# Machine-learning estimates for possibly hypothetical materials (not simulated directly)

* fcc Al(111) on a trigonal Te(10-10) substrate: ML-r2SCAN+rVV10 (remark: this method failed a lab check) work of interfacial separation 0.87 J/m2
* β-Mo2N(001) on a TiSi2(001) [Fddd] substrate: ML-r2SCAN+rVV10 (remark: this method failed a lab check) work of interfacial separation 3.74 J/m2
* rhombohedral YOF(0001) on a hexagonal ZnO(10-10) substrate: ML-r2SCAN+rVV10 (remark: this method failed a lab check) work of interfacial separation 0.82 J/m2
* post-perovskite CaPtO3(110) on a tetragonal SnO2(100) substrate: ML-r2SCAN+rVV10 (remark: this method failed a lab check) work of interfacial separation 1.91 J/m2
* TiO2(112) [I41/amd] on a marcasite-type OsSb2(010) substrate: ML-r2SCAN+rVV10 (remark: this method failed a lab check) work of interfacial separation 0.40 J/m2
* orthorhombic KCuO2(010) on a SiC(110) [F-43m] substrate: ML-r2SCAN+rVV10 (remark: this method failed a lab check) work of interfacial separation 0.33 J/m2
* cubic TiIr3(110) on a cubic NbC(100) substrate: ML-r2SCAN+rVV10 (remark: this method failed a lab check) work of interfacial separation 3.60 J/m2
* trigonal HfTe2(0001) on a tetragonal Pb2ZrTiO6(110) [perovskite (100)] substrate: ML-r2SCAN+rVV10 (remark: this method failed a lab check) work of interfacial separation 0.42 J/m2
* α-Pt2Si(112) on a trigonal GaPO4(10-12) substrate: ML-r2SCAN+rVV10 (remark: this method failed a lab check) work of interfacial separation 1.34 J/m2
* tetragonal Ta2Si(101) on a cubic ZnSe(110) substrate: ML-r2SCAN+rVV10 (remark: this method failed a lab check) work of interfacial separation 1.79 J/m2
* trigonal HfS2(0001) on a triclinic Te3SeO8(001) substrate: ML-r2SCAN+rVV10 (remark: this method failed a lab check) work of interfacial separation 0.22 J/m2
* trigonal TiTe2(0001) on a tetragonal CuAl2(110) substrate: ML-r2SCAN+rVV10 (remark: this method failed a lab check) work of interfacial separation 0.76 J/m2
* SiO2(001) [P41212] on a trigonal Ge2As2Te5(0001) substrate: ML-r2SCAN+rVV10 (remark: this method failed a lab check) work of interfacial separation 0.65 J/m2
* SnSe(010) [Cmcm] on a tetragonal Mo3B2(100) substrate: ML-r2SCAN+rVV10 (remark: this method failed a lab check) work of interfacial separation 2.54 J/m2
* Ia-3 Pr2O3(110) on Cmcm TlI(010): ML-r2SCAN+rVV10 (remark: this method failed a lab check) work of interfacial separation 0.62 J/m2
* rhombohedral CdCl2(0001) on a trigonal CaMg2N2(10-11) substrate: ML-r2SCAN+rVV10 (remark: this method failed a lab check) work of interfacial separation 0.33 J/m2